Crystal & Symmetry & System & Functional & Result \\
\hline
GaSc2K3As6O21 & P3, #143 & - & ML-r²SCAN & bandgap pressure coefficient αP 57 meV/GPa \\
SnVSc2C & Cm, #8 & - & ML-r²SCAN & color coordinate L* 73.5 \\
ordered Sb2Se1.5S1.5 & Pmc21, #26 & carbon at an interstitial site & ML-r²SCAN+rVV10, against HSE06's band edges & distance of the deepest charge transition level from the closer band edge 0.66 eV \\
TaHfO3N & P21/c, #14 & - & ML-r²SCAN & E_CB2 − E_CB1 0.10 eV \\
Ca2AuGe3 & Fmmm & - & ML-r²SCAN & ωp,min 1.70 eV \\
Pd5YGe & P4/mmm, #123 & - & ML-r²SCAN & bulk modulus −V(∂P/∂V) 148 GPa \\
Ga2TeS2 & P-3m1 & - & ML-r²SCAN+rVV10 & predicted min. direct gap 1.48 eV \\
PdMn3P2 & Pmc21, #26 & - & ML-r²SCAN & ρλ product along the least favorable axis 105 ×10⁻¹⁶ Ω m² \\